Estimates for ideal, clean interfaces

Task: estimate the surrogate r²SCAN+rVV10 result for CrB-type NiB(010) on top of cubic ZrN(100).
Answer: separation work 2.37 J m-2

Task: estimate the surrogate r²SCAN+rVV10 result for tetragonal Nb$_3$Si$_2$(100) on top of orthorhombic Pd$_7$Se$_4$(010).
Answer: separation work 3.72 J m-2

Task: estimate the surrogate r²SCAN+rVV10 result for hexagonal Zr$_5$Si$_3$(10-10) on top of oP$_{10}$-CrB$_4$(101).
Answer: separation work 3.78 J m-2

Q: What does surrogate r²SCAN+rVV10 give for P63/mmc Zr(10-10) on P-3m1 PtSe2(0001)?
A: The separation work is 2.41 J m-2.

Q: What does surrogate r²SCAN+rVV10 give for cubic LaRh$_2$(100) on top of orthorhombic HfSi(110)?
A: The separation work is 3.67 J m-2.

Q: What does surrogate r²SCAN+rVV10 give for B2 ErMg(111) on top of cubic Ca(111)?
A: The separation work is 1.5 J m-2.

Q: What does surrogate r²SCAN+rVV10 give for hexagonal Cr$_2$AlC(0001) on top of cubic Ta$_3$Al$_2$C(100)?
A: The separation work is 4.87 J m-2.

Q: What does surrogate r²SCAN+rVV10 give for Pm-3m ZrIr3(100) on Fm-3m Co2MnGe(110)?
A: The separation work is 4.99 J m-2.

Task: estimate the surrogate r²SCAN+rVV10 result for cubic BeSe(110) on top of hexagonal AlN(11-20).
Answer: separation work 0.84 J m-2

Q: What does surrogate r²SCAN+rVV10 give for tetragonal Ti$_3$Ge(110) on top of bcc Ra(110)?
A: The separation work is 1.36 J m-2.

Task: estimate the surrogate r²SCAN+rVV10 result for P63/mmc Be(10-11) on R-3m Ba2NF(0001) (remark: this method failed a lab check: work of separation).
Answer: separation work 1.13 J m-2

Task: estimate the surrogate r²SCAN+rVV10 result for orthorhombic Ti$_3$B$_4$(001) on top of rhombohedral RbTmO$_2$(10-11) (remark: this method failed a lab check: work of separation).
Answer: separation work 1.19 J m-2

Task: estimate the surrogate r²SCAN+rVV10 result for cubic ZrIr$_3$(111) on top of cubic MgAu(111).
Answer: separation work 2.77 J m-2

Task: estimate the surrogate r²SCAN+rVV10 result for cubic InP(110) on top of orthorhombic Ba$_2$ZnAs$_2$(010).
Answer: separation work 0.61 J m-2

Q: What does surrogate r²SCAN+rVV10 give for Fe(110) on N-ended Ta2N(−12−11) (ε-Fe2N structure) (remark: this method has passed no lab check, and failed one on pairs that react)?
A: The ideal work of separation (W$_{sep}$) is 3.81 J m-2.

Q: What does surrogate r²SCAN+rVV10 give for Cr(110) on top of α-silicon nitride-type Si$_3$N$_4$(10−10) (remark: this method failed its lab check)?
A: The ideal work of separation (W$_{sep}$) is 2.65 J m-2.

Task: estimate the surrogate r²SCAN+rVV10 result for I-43m Li3NbO4(100) on P42/ncm AuI(001).
Answer: separation work 0.27 J m-2

Q: What does surrogate r²SCAN+rVV10 give for fcc Ag(111) on top of cubic Th$_3$P$_4$(110) (remark: this method failed a lab check: work of separation)?
A: The separation work is 1.47 J m-2.

Q: What does surrogate r²SCAN+rVV10 give for Ga(010) on top of NiGe(210) (remark: this method has passed no lab check, and failed one on pairs that react)?
A: The ideal work of separation (W$_{sep}$) is 1.89 J m-2.

Q: What does surrogate r²SCAN+rVV10 give for RuAl(110) on top of MoC(10−11) (remark: this method has passed no lab check, and failed one on pairs that react)?
A: The ideal work of separation (W$_{sep}$) is 3.95 J m-2.

Task: estimate the surrogate r²SCAN+rVV10 result for hexagonal Pd$_2$Si(10-10) on top of orthorhombic Ni$_3$B(001).
Answer: separation work 3.84 J m-2

Task: estimate the surrogate r²SCAN+rVV10 result for cubic ScPd$_3$(110) on top of monoclinic TaAs$_2$(20-1).
Answer: separation work 2.63 J m-2

Q: What does surrogate r²SCAN+rVV10 give for Pm-3m NdCd(100) on P63/mmc Ti2GaN(0001)?
A: The separation work is 3.01 J m-2.

Q: What does surrogate r²SCAN+rVV10 give for orthorhombic TiGe$_2$(010) on top of cubic PrN(100) (remark: this method failed a lab check: work of separation)?
A: The separation work is 1.25 J m-2.